{"formula": "crystalline Ta3MoC4 on amorphous SiO2", "xc": "ML-r2SCAN", "remark": "a learned potential made the glass; this method failed a lab check", "EWF [eV]": 4.1}
{"formula": "amorphous HfO2 covered by Zn3V, with 7 interfacial O atoms per nm²", "xc": "ML-r2SCAN", "remark": "a learned potential made the glass; this method failed a lab check", "EWF [eV]": 4.4}
{"formula": "amorphous HfO2 covered by TaY, with 4.5 interfacial O atoms per nm²", "xc": "ML-r2SCAN", "remark": "a learned potential made the glass; this method failed a lab check", "EWF [eV]": 3.3}
{"formula": "crystalline HfW on amorphous Al2O3", "xc": "ML-r2SCAN", "remark": "a learned potential made the glass; this method failed a lab check", "EWF [eV]": 3.8}